Estimated by a model fitted to DFT

The K_Ga-Si_Zn complex in crystalline InGaZnO4, with Ga and Zn ordered in rows was studied in surrogate HSE06, where its binding energy (positive if they attract) (K_Ga(0) + Si_Zn(+2) → K_Ga–Si_Zn(+2)) equals 0.64 eV.
A complex of aluminum at a silicon site and palladium replacing a carbon atom in 3C-SiC was studied in surrogate HSE06 (remark: shallow levels aren't counted), where its thermodynamic charge transition level (+2/+1) from the valence band equals 0.31 eV.
Within ML-predicted HSE06, the Ca_Al-Cl_N pair in wurtzite AlN is found to have a binding energy (positive if they attract) (Ca_Al(-1) + Cl_N(+1) → Ca_Al–Cl_N(0)) of 0.95 eV.
Within ML-predicted HSE06, the 1NN complex of an extra Mn atom between lattice sites with the Mn_i defect in θ-Al2O3 is found to have a Fermi-level-dependent binding energy at mid-gap of 0.34 eV.